ML-r²SCAN predicts that Zn₆In₁₈Fe₆O₇ in P3̄1m, #162 (remark: probably metallic, and in good metals electrons carry most of the heat) has a minimum lattice thermal conductivity of 0.644 W/mK. ML-r²SCAN gives Th₂Rh₃Ga in R3̄m, #166 (remark: probably metallic, and in good metals electrons carry most of the heat) a minimum lattice thermal conductivity of 0.635 W/mK. ML-r²SCAN gives YOF in P4/nmm a minimum lattice thermal conductivity of 1.31 W/mK. ML-r²SCAN+rVV10 gives CdIn₂Se₃O in P1, #1 a minimum lattice thermal conductivity of 0.432 W/mK. ML-r²SCAN predicts that La₂Pd₃AgAl₄ in P4̄m2, #115 (remark: probably metallic, and in good metals electrons carry most of the heat) has a minimum lattice thermal conductivity of 0.568 W/mK. ML-r²SCAN+rVV10 predicts that Rb₄ZnP₂ in R3̄m, #166 has a minimum lattice thermal conductivity of 0.297 W/mK. ML-r²SCAN predicts that trititanium aluminide in P3₁, #144 (remark: probably metallic, and in good metals electrons carry most of the heat) has a minimum lattice thermal conductivity of 1.21 W/mK. ML-r²SCAN gives BaSc₃Pb₂O₃ in Cm, #8 (remark: probably metallic, and in good metals electrons carry most of the heat) a minimum lattice thermal conductivity of 0.599 W/mK. ML-r²SCAN predicts that Sr₂LaBiF₁₀ in I4₁/amd, #141 has a minimum lattice thermal conductivity of 0.89 W/mK. ML-r²SCAN predicts that VB9Os3Pd3 in I4mm (remark: probably metallic, and in good metals electrons carry most of the heat) has a minimum lattice thermal conductivity of 1.62 W/mK. ML-r²SCAN predicts that Y₂Pt₂Ga in C2/c, #15 (remark: probably metallic, and in good metals electrons carry most of the heat) has a minimum lattice thermal conductivity of 0.586 W/mK. ML-r²SCAN predicts that Ta₃Nb₁₄V₂₂Fe₇ in P3̄m1, #164 (remark: probably metallic, and in good metals electrons carry most of the heat) has a minimum lattice thermal conductivity of 1.04 W/mK. ML-r²SCAN+U gives Ta₆Pt₁₁ in P1̄, #2 (remark: probably metallic, and in good metals electrons carry most of the heat) a minimum lattice thermal conductivity of 0.755 W/mK. ML-r²SCAN gives TiTa₄Mn₅ in P4/mmm, #123 (remark: probably metallic, and in good metals electrons carry most of the heat) a minimum lattice thermal conductivity of 1.11 W/mK. ML-r²SCAN predicts that K5ZrNbO8 in P42/nmc has a minimum lattice thermal conductivity of 0.88 W/mK. ML-r²SCAN gives Ni₇Si₂Sb in C2/m, #12 (remark: probably metallic, and in good metals electrons carry most of the heat) a minimum lattice thermal conductivity of 1.24 W/mK. ML-r²SCAN gives La4ZnGeC4 in P4/mbm (remark: probably metallic, and in good metals electrons carry most of the heat) a minimum lattice thermal conductivity of 0.753 W/mK. ML-r²SCAN gives Hf4Mo3Ir in Pmmm (remark: probably metallic, and in good metals electrons carry most of the heat) a minimum lattice thermal conductivity of 0.691 W/mK. ML-r²SCAN gives Zr3MgSb4 in R3 (remark: probably metallic, and in good metals electrons carry most of the heat) a minimum lattice thermal conductivity of 0.681 W/mK. ML-r²SCAN predicts that Sr₂AgON in P2₁/m, #11 has a minimum lattice thermal conductivity of 0.691 W/mK. ML-r²SCAN+rVV10 gives MgCdSn₂As₄ in I4̄, #82 a minimum lattice thermal conductivity of 0.522 W/mK. ML-r²SCAN+rVV10 predicts that MnCr₃Ge₃As₂Se₁₃ in R3̄, #148 has a minimum lattice thermal conductivity of 0.512 W/mK. ML-r²SCAN gives NdSrCuS₃ in Pnma, #62 a minimum lattice thermal conductivity of 0.725 W/mK. ML-r²SCAN predicts that Na2CuGeS4 in Pmn21 has a minimum lattice thermal conductivity of 0.579 W/mK.